A fitted model's guesses for materials that may not exist:

[ML-r2SCAN+rVV10] SrCoSn2 (Cmcm): modulus of rigidity (G) = 35.2 GPa
[ML-r²SCAN] Li dissolved in Ag at 800 K: ΔG_seg at grain boundaries = -0.09 eV